{"compound": "triclinic yttrium copper molybdenum oxide Y24Cu7MoO48", "space_group": "P1", "system": "(112) surface plane", "method": "ML-DFT (r2SCAN)", "ionization potential [eV]": 5.0}
{"compound": "AsTeSe glass (atomic ratio As:Te:Se = 21:64:15)", "method": "ML-r2SCAN+rVV10", "remark": "a learned potential made the glass", "density [g/cm³]": 5.4}
{"compound": "orthorhombic perovskite bismuth indate", "space_group": "Pna21", "system": "N substitutional on O", "method": "ML-hybrid DFT (HSE06)", "remark": "further charges may be stable", "transition level above valence band (+1/0) [eV]": 0.7}
{"compound": "triclinic Be2SeTe", "space_group": "P-1", "method": "ML-r2SCAN+rVV10", "bulk modulus [GPa]": 62}
{"compound": "Pb3S", "space_group": "I4/mmm", "system": "S and Pb on each other's sites, charge: 0", "method": "ML-r2SCAN+rVV10", "energy to exchange two nearby atoms [eV]": 2.0}
{"compound": "triclinic Y2BaSi2O7F2", "space_group": "P-1", "system": "O-on-F antisite defect", "method": "ML-hybrid DFT (HSE06)", "remark": "further charges may be stable", "transition level above valence band (+1/0) [eV]": 0.4}
{"compound": "triclinic Hg12H12O7", "space_group": "P-1", "method": "ML-hybrid DFT (HSE06)", "predicted band gap [eV]": 1.7}
{"compound": "hexagonal AlN(10-10)/stannite-type Cu2CdSnTe4(001) heterojunction", "method": "ML-r2SCAN+rVV10 with HSE06 band edges", "valence offset (film less substrate) [eV]": -2.1}
{"compound": "orthorhombic Rb2CuC2O6", "space_group": "Fdd2", "system": "(100) surface plane, from the bulk band edges", "method": "ML-DFT (r2SCAN)", "ionization potential [eV]": 5.3}
{"compound": "C7H10O4S2", "space_group": "Cc", "system": "(010) surface, from the bulk band edges", "method": "ML-hybrid DFT (HSE06)", "ionization potential [eV]": 6.2}
{"compound": "ZnMnTi2O6", "space_group": "R3", "method": "ML-r2SCAN0", "predicted band gap [eV]": 4.7}
{"compound": "Hf2Ga3", "space_group": "I4/mmm", "method": "ML-r2SCAN, quasi-harmonic to first order", "mean linear thermal expansion at 300 K by r2SCAN [10⁻⁶/K]": 11}
{"compound": "orthorhombic InMg2PN4", "space_group": "Pmn21", "method": "ML-DFT (r2SCAN)", "electronic permittivity by r2SCAN": 4.6}
{"compound": "amorphous Nb39Ti29Ge21Si11 oxide", "method": "ML-r2SCAN+rVV10", "remark": "a learned potential made the glass", "Young's modulus [GPa]": 73}
{"compound": "cubic barium bismuth selenide Ba4BiSe3", "space_group": "Pm-3m", "method": "ML-r2SCAN+rVV10", "shear modulus [GPa]": 17}
{"compound": "InP–InxAl1−xAs (x = 0.5) heterointerface, strained to InAs0.6875P0.3125 (001)", "method": "ML-HSE06+SOC", "remark": "this method failed a lab check", "hole barrier from the first layer into the second [eV]": -0.2}
{"compound": "orthorhombic La2Pt3Sn5 intermetallic", "space_group": "Ibam", "method": "ML-DFT (r2SCAN)", "formation energy [eV per atom]": -0.9}
{"compound": "cubic LiBaH3 (lithium barium hydride)", "space_group": "Pm-3m", "method": "ML-hybrid DFT (HSE06)", "predicted band gap [eV]": 3.0}
{"compound": "Ta–Al–Ti–O glass (16.9 at.% Ta, 11.3 at.% Al, 4.2 at.% Ti and 67.6 at.% O)", "method": "ML-r2SCAN+rVV10", "remark": "a learned potential made the glass", "density [g/cm³]": 6.1}
{"compound": "Sn/Si0.21875Ge0.6875Sn0.09375 on Ge0.9Sn0.1(001)", "method": "ML-HSE06+SOC", "remark": "this method failed a lab check", "hole barrier from the first layer into the second [eV]": 0.1}
{"compound": "rhombohedral MnSc4Si3AsSe2", "space_group": "R-3m", "method": "ML-DFT (r2SCAN)", "predicted band gap [eV]": 0.0}
{"compound": "monoclinic barium tin sulfide Ba2SnS4", "space_group": "P21/m", "method": "ML-r2SCAN+rVV10", "mean electron effective mass [electron masses]": 0.6}
{"compound": "orthorhombic titanium gallium carbide Ti3GaC", "space_group": "Cmcm", "system": "(130) surface plane", "method": "ML-DFT (r2SCAN)", "work function [eV]": 4.1}
{"compound": "O-terminated diamond(100)–PdH interface", "method": "ML-DFT (r2SCAN)", "interface energy [J/m²]": -2.2}
{"compound": "cubic vanadium iron antimonide V7Fe9Sb8", "space_group": "F-43m", "method": "ML-DFT (r2SCAN)", "plasma frequency [eV]": 1.4}
{"compound": "amorphous Si21Se79", "method": "ML-hybrid DFT (HSE06)", "remark": "a learned potential made the glass", "predicted gap without tail states [eV]": 2.6}
{"compound": "1T-TaS2/monolayer PtTe2 contact", "method": "ML-r2SCAN+rVV10 with HSE06 band edges", "remark": "this method failed a lab check", "electron barrier [eV]": 0.8}
{"compound": "AlxGa1−xP (x = 0.3125)–AlAs1−xPx (x = 0.6875) heterointerface, strained to AlAs (001)", "method": "ML-HSE06+SOC", "remark": "this method failed a lab check", "electron barrier from the first layer into the second [eV]": -0.1}
{"compound": "amorphous HfSiO4 with a largely disordered Zn3Os metal gate", "method": "ML-DFT (r2SCAN)", "remark": "a learned potential made the glass", "unrelaxed work of separation [J/m²]": 1.0}
{"compound": "NbC(100)/monolayer SnO contact", "method": "ML-r2SCAN+rVV10", "unrelaxed work of separation [J/m²]": 0.7}
{"compound": "cubic SrAgAu4 intermetallic", "space_group": "F-43m", "method": "ML-DFT (r2SCAN)", "predicted band gap [eV]": 0.0}
{"compound": "Cs4SiTe4", "space_group": "I422", "method": "ML-r2SCAN and r2SCAN+rVV10", "electronic permittivity": 4.2}